Estimates, from a fitted model

Table. ML-estimated electronic permittivity.
PrP12S4: 8.4
Y₀.₉In₀.₁N: 7.9
Zn₀.₇₈Mg₀.₂₂O: 3.40
ErIrO₃: 6.2
FYbPbO3: 4.30
Cu1.8S0.6Se0.4: 9.4
Al₀.₅₇₆B₀.₀₆₄In₀.₁₃Ga₀.₂₃N: 4.59
ZnY₃GaSe₇: 6.7
K₃MnF₇: 2.12
Ba2.9Ca0.1SbN (Pm-3m): 9.1
Tb₀.₉Y₀.₁FeO₃: 5.2
Na₀.₂Li₀.₈F: 1.85
Al0.64In0.13Ga0.23P: 7.9
Ho₂CuO₄ (Fd3̄m, cubic): 5.7
KV₃O₈: 4.40
Ge₂Al₂P₄Se: 9.3
LaBiO₃: 5.3
AsBe₂Ge₂P₃: 9.5
Ta₀.₀₂₅₆Al₀.₆₁₄₄In₀.₁₃Ga₀.₂₃N: 4.64
Li₂ErCl₅: 2.98
Pb₃Mg₀.₅Ni₀.₅Nb₂O₉: 5.9
MgSb2Ge3O9: 3.64
TmNbO₄: 4.55
GaRhSe₃ (Pnma, orthorhombic): 11.1